Estimates for ideal, clean interfaces

{"compound": "Fm-3m HfN(100) on Fm-3m KH(100)", "method": "ML-estimated r2SCAN+rVV10", "remark": "this method failed a lab check: work of separation", "work of separation [J/m²]": 0.7}
{"compound": "cubic Ir(100) deposited on rhombohedral InSe(0001)", "method": "ML-estimated r2SCAN+rVV10", "remark": "this method failed a lab check: work of separation", "work of separation [J/m²]": 1.5}
{"compound": "I41/amd ZrSiO4(110) on Fm-3m KH(110)", "method": "ML-estimated r2SCAN+rVV10", "work of separation [J/m²]": 0.4}
{"compound": "cubic TaC(100) deposited on tetragonal Ni2B(101)", "method": "ML-estimated r2SCAN+rVV10", "work of separation [J/m²]": 3.8}
{"compound": "P63/mmc Hf(0001) on P63/mmc Pt2Si3(0001)", "method": "ML-estimated r2SCAN+rVV10", "work of separation [J/m²]": 3.9}
{"compound": "Fm-3m Cu(111) on P4/nmm SrHCl(001)", "method": "ML-estimated r2SCAN+rVV10", "remark": "this method failed a lab check: work of separation", "work of separation [J/m²]": 0.4}
{"compound": "B2 HoRh(110) deposited on orthorhombic Sc2Te3(001)", "method": "ML-estimated r2SCAN+rVV10", "remark": "this method failed a lab check: work of separation", "work of separation [J/m²]": 1.5}
{"compound": "hexagonal SrAg5(10-10) deposited on PbFCl-type BaHBr(001)", "method": "ML-estimated r2SCAN+rVV10", "remark": "this method failed a lab check: work of separation", "work of separation [J/m²]": 0.5}
{"compound": "fluorite-type PtIn2(110) deposited on cubic ScSe(100)", "method": "ML-estimated r2SCAN+rVV10", "work of separation [J/m²]": 1.2}
{"compound": "rock-salt TbAs(100) deposited on CrB-type NiB(010)", "method": "ML-estimated r2SCAN+rVV10", "work of separation [J/m²]": 1.8}
{"compound": "delafossite PtCoO2(01-12) deposited on orthorhombic Ag2GeS3(110)", "method": "ML-estimated r2SCAN+rVV10", "remark": "this method failed a lab check: work of separation", "work of separation [J/m²]": 1.2}
{"compound": "hexagonal Ru7B3(0001) deposited on rock-salt LiI(111)", "method": "ML-estimated r2SCAN+rVV10", "remark": "this method failed a lab check: work of separation", "work of separation [J/m²]": 1.3}
{"compound": "Be(0001)/Ti-terminated Ti2SnC(0001) (211 MAX type)", "method": "ML-estimated r2SCAN+rVV10", "remark": "this method has passed no lab check, and failed one on pairs that react", "work of separation [J/m²]": 4.2}
{"compound": "Ca(111)/Mo-terminated SrMoO3(001) (cubic perovskite type)", "method": "ML-estimated r2SCAN+rVV10", "remark": "this method has passed no lab check, and failed one on pairs that react", "work of separation [J/m²]": 2.1}
{"compound": "bcc Cr(110) deposited on cubic BAs(110)", "method": "ML-estimated r2SCAN+rVV10", "remark": "this method failed a lab check: work of separation", "work of separation [J/m²]": 3}
{"compound": "fcc Au(111) deposited on cementite-type Cr3C(001)", "method": "ML-estimated r2SCAN+rVV10", "work of separation [J/m²]": 3.8}
{"compound": "rhombohedral Pd20Te7(01-12) deposited on mullite-type Bi2Al4O9(100)", "method": "ML-estimated r2SCAN+rVV10", "remark": "this method failed a lab check: work of separation", "work of separation [J/m²]": 1}
{"compound": "orthorhombic Cu3Sn(100) deposited on hexagonal MoC(10-10)", "method": "ML-estimated r2SCAN+rVV10", "work of separation [J/m²]": 3.1}
{"compound": "ZrSi2-type HfGe2(010) deposited on trigonal PtSe2(0001)", "method": "ML-estimated r2SCAN+rVV10", "work of separation [J/m²]": 1.3}
{"compound": "monoclinic La2Si2O7(011) deposited on perovskite GdScO3(100)", "method": "ML-estimated r2SCAN+rVV10", "work of separation [J/m²]": 1.3}
{"compound": "fcc Rh(111) deposited on orthorhombic TiSi(001)", "method": "ML-estimated r2SCAN+rVV10", "work of separation [J/m²]": 4.4}
{"compound": "I4/m Nb21S8(100) on Pna21 BeSiN2(010)", "method": "ML-estimated r2SCAN+rVV10", "remark": "this method failed a lab check: work of separation", "work of separation [J/m²]": 2.4}
{"compound": "orthorhombic Ni3B(001) deposited on cubic Mo3Ge(100)", "method": "ML-estimated r2SCAN+rVV10", "work of separation [J/m²]": 5.1}
{"compound": "orthorhombic K2PtS2(001) deposited on rhombohedral Ba2NF(10-14)", "method": "ML-estimated r2SCAN+rVV10", "work of separation [J/m²]": 0.4}